Formula & Symmetry & Case & Theory & Ionization energy [eV] \\
\hline
Bi$_{2}$O$_{3}$ & Cmc2$_{1}$ & (010)-oriented surface & ML-r2SCAN & 5.50 \\
ordered BaCd$_{0.5}$Zn$_{0.5}$OSe & P3m1 & (10$\bar{1}$0)-oriented surface & ML-r2SCAN & 4.70 \\
Al$_{7}$O$_{3}$(PO$_{4}$)$_{5}$ & C2 & (30$\bar{1}$)-oriented surface & ML-r2SCAN & 7.52 \\
LiMg$_{2}$SbP & P2$_{1}$ & (102)-oriented surface & ML-r2SCAN & 3.97 \\
KVO$_{2}$Br$_{2}$ & Pnma & (210)-oriented surface & ML-r2SCAN+rVV10 & 7.25 \\
Li$_{2}$ScGaTe$_{4}$ & I$\bar{4}$2m & (100)-oriented surface & ML-r2SCAN & 5.91 \\
BaNb$_{4}$Ru$_{2}$Rh$_{4}$S$_{20}$ & P2$_{1}$/c & (10$\bar{2}$)-oriented surface & ML-r2SCAN & 4.92 \\
K$_{2}$CaCdSb$_{2}$ & Pmc2$_{1}$ & (010)-oriented surface & ML-r2SCAN+rVV10 & 2.12 \\